Surrogate-model predictions

{"formula": "cubic SrTiO3 (110) with a cubic Laves phase YPt2 (111) overlayer", "xc": "ML-predicted r²SCAN+rVV10", "remark": "this method failed a lab check: work of separation", "work of separation [J/m²]": 2.07}
{"formula": "cubic BN (111)B with a cubic LaPd3 (111) overlayer", "xc": "ML-predicted r²SCAN+rVV10", "remark": "this method failed a lab check: work of separation", "work of separation [J/m²]": 2.86}
{"formula": "orthorhombic CrB (111) with a monoclinic Hf2Te (100) overlayer", "xc": "ML-predicted r²SCAN+rVV10", "work of separation [J/m²]": 2.72}
{"formula": "FeSi-structured RhSi (110)/CuPd (110) interface", "xc": "ML-predicted r²SCAN+rVV10", "remark": "this method has passed no lab check, and failed one on pairs that react", "work of separation [J/m²]": 3.38}
{"formula": "hexagonal WN (0001) with a perovskite Ti3AlN (100) overlayer", "xc": "ML-predicted r²SCAN+rVV10", "work of separation [J/m²]": 4.89}
{"formula": "Si3N4 (10−10) (β-silicon nitride type)/Tl (0001) interface", "xc": "ML-predicted r²SCAN+rVV10", "remark": "this method failed its lab check", "work of separation [J/m²]": 0.81}
{"formula": "TaN-ended TaN (11−21) (ε-TaN type)/Na (110) interface", "xc": "ML-predicted r²SCAN+rVV10", "remark": "this method has passed no lab check, and failed one on pairs that react", "work of separation [J/m²]": 1.19}
{"formula": "CsCl-type NdCd (110) with a cubic TiN (100) overlayer", "xc": "ML-predicted r²SCAN+rVV10", "work of separation [J/m²]": 1.54}
{"formula": "antiperovskite Sr3BiN (110) with a MAX-phase Ti2AlN (0001) overlayer", "xc": "ML-predicted r²SCAN+rVV10", "remark": "this method failed a lab check: work of separation", "work of separation [J/m²]": 1.14}
{"formula": "cubic Cu3NbS4 (110) with a γ-Sr2GeSe4 (100) overlayer", "xc": "ML-predicted r²SCAN+rVV10", "work of separation [J/m²]": 0.77}
{"formula": "cubic BeS (100) with a hexagonal LiPd (0001) overlayer", "xc": "ML-predicted r²SCAN+rVV10", "remark": "this method failed a lab check: work of separation", "work of separation [J/m²]": 1.43}
{"formula": "R-3m MgCN2(01-12) on Fm-3m RbCl(100)", "xc": "ML-predicted r²SCAN+rVV10", "work of separation [J/m²]": 0.29}
{"formula": "ZrO2 (210) (polar orthorhombic hafnia type)/Cu (001) interface", "xc": "ML-predicted r²SCAN+rVV10", "remark": "this method failed a lab check: a work of adhesion's change between two substrates", "work of separation [J/m²]": 1.17}
{"formula": "hexagonal Tc (0001) with a tetragonal CuAl2 (211) overlayer", "xc": "ML-predicted r²SCAN+rVV10", "work of separation [J/m²]": 4.12}
{"formula": "orthorhombic AgCu2PS4 (010) with a wurtzite-stannite Cu2ZnSiS4 (010) overlayer", "xc": "ML-predicted r²SCAN+rVV10", "work of separation [J/m²]": 0.77}
{"formula": "tetragonal TaO2 (101) with a face-centered cubic Ag (111) overlayer", "xc": "ML-predicted r²SCAN+rVV10", "work of separation [J/m²]": 1.41}